Estimates, from a fitted model

ML-estimated band gap [electronvolts]
GaCsTe3S8 (R-3, no. 148), 1.94
Y0.1Nd0.9BSb2O8, 3.50
Se6TlZr2, 0.80
InGe5Te8, 0.72
PtCsSe2Br, 1.56
NiWSe3, 0.43
Ta3Ca2KO10, 3.91
F2S5Zn6, 2.89
Lu0.95La0.05OI, 4.32
Ca0.5Sr0.5H2 (Pnma, no. 62), 3.86
Cd3Dy2As4S16, 2.27
Rb2Ge3P2S12, 3.07
CoRbS2 (R3m), 1.24
Sb2Pb2Se4O15, 3.91
BiOBr0.82I0.18, 2.12
CuHfLaSe3, 0.89
Na4GeSe4, 2.47
NaIn2LiSe4, 2.63
BaPd0.96Cd0.04I4O12, 1.96
Lu0.32Gd0.68VO4, 3.63
Lu0.81Ga1.19CdSe4, 2.32
Ca0.2Hg0.8Se, 0.79
Mg1.007Te0.9072Se0.0378Sb0.049, 2.93
MgAu2Se4, 0.92
Sr0.5Ca0.5CrO4, 2.63
SmLiO2, 5.35
Ga1.95Fe0.05O3, 4.46
Al0.22CuLa0.78Se2, 1.69
Bi2Be4Hf3La6O22, 3.58
Ga0.9Br0.1, 1.32
P0.25As0.75, 0.26
Mn0.64Zn0.36GeN2, 2.60